* tetragonal Li₂CN₂ (space group #139), O on the N site, in the growth that favours it most: ML-r²SCAN with HSE06 band edges (remark: further charges may be stable) formation energy ΔE_f with the Fermi level at the center of the bandgap 2.19 eV
* orthorhombic ZrSnGe (space group #63), Sn vacancy migration, path: the easiest: ML-r²SCAN+rVV10 on a learned potential's paths migration barrier 0.46 eV
* tetragonal Ir₃Sn (space group #140), Ir–Sn exchange defect, charge: 0: ML-r2SCAN antisite pair formation energy (nearby sites) 1.83 eV
* HoS(100)/AlInAs₂(112) [zincblende (110)] interface: ML-r²SCAN+rVV10 with HSE06 band edges (remark: this method failed a lab check; 4f levels left out) Schottky barrier height for electrons 0.72 eV
* MoS₂ monolayer–a-SiO₁.₄₅N₀.₃₆ interface: ML-r²SCAN with hybrid band edges (remark: a learned potential made the glass; this method failed a lab check) electron injection barrier 2.85 eV
* KCaBeSnAs3 (space group C2/m), Sn vacancy: ML-HSE06 (remark: further charges may be stable) (+/0) CTL above the VBM 0.24 eV
* BL Li₂TeO₃: ML-r²SCAN+rVV10 (remark: this method failed a lab check) energy per unit area required to separate the layers 0.274 J/m2
* orthorhombic AlCd₄BAs₂S₄ (space group #44): ML-r²SCAN+rVV10 shear modulus G 23.7 GPa
* hexagonal TcRhP (space group #189), Tc–Rh exchange defect, charge: 0: ML-r2SCAN antisite pair formation energy (nearby sites) 0.38 eV
* Ba2ZnN (space group P4/nmm), (111) surface: ML-r2SCAN adsorption energy E_ads of H at the r2SCAN level -0.73 eV
* melt-quenched amorphous germanium-silicon-arsenic-tellurium (3 at.% Ge, 4 at.% Si, 3 at.% As and 90 at.% Te): ML-HSE06 (remark: a learned potential made the glass) predicted E_g (without band tails) 1.19 eV
* (110) cubic Ca₃Mg₃As₂Cl₆ surface (space group #221), from the bulk band edges: ML-HSE06 ionisation energy 4.34 eV